Machine-learning estimates, not calculations

According to ML-predicted r2SCAN+rVV10, LaCu2(0001) grown on Cs2TeBr6(111) (remark: this method failed a lab check: work of separation) has an interfacial work of separation of 1.92 J/m2.

According to ML-predicted r2SCAN+rVV10, SrGa4(101) grown on SrN6(011) (remark: this method failed a lab check: work of separation) has an interfacial work of separation of 0.67 J/m2.

At the ML-predicted r2SCAN+rVV10 level, TiSi(110) grown on CuAlS2(110) (remark: this method failed a lab check: work of separation) shows an interfacial work of separation of 1.3 J/m2.

At the ML-predicted r2SCAN+rVV10 level, Ta-terminated Ta2B(001) covered by Zr(0001) (remark: this method has passed no lab check, and failed one on pairs that react) shows an interfacial work of separation of 4.02 J/m2.

At the ML-predicted r2SCAN+rVV10 level, Ir3Si(101) grown on IrO2(110) shows an interfacial work of separation of 2.47 J/m2.

At the ML-predicted r2SCAN+rVV10 level, Ni3N(0001) grown on BeF2(10-11) (remark: this method failed a lab check: work of separation) shows an interfacial work of separation of 0.71 J/m2.

At the ML-predicted r2SCAN+rVV10 level, P63/mmc Be(0001) on I41md TaP(001) shows an interfacial work of separation of 4.37 J/m2.

At the ML-predicted r2SCAN+rVV10 level, P6/mmm ScB2(10-11) on Pm-3m ScPt(110) shows an interfacial work of separation of 3.33 J/m2.

According to ML-predicted r2SCAN+rVV10, Hf5Te4(100) grown on CdCN2(11-20) (remark: this method failed a lab check: work of separation) has an interfacial work of separation of 0.7 J/m2.

At the ML-predicted r2SCAN+rVV10 level, Ti2InN(10-10) grown on NbAs(103) shows an interfacial work of separation of 1.65 J/m2.

At the ML-predicted r2SCAN+rVV10 level, Ge(110) grown on Sb2Se3(101) shows an interfacial work of separation of 0.72 J/m2.

At the ML-predicted r2SCAN+rVV10 level, ScSe(100) grown on Ti2AlC(0001) shows an interfacial work of separation of 2.55 J/m2.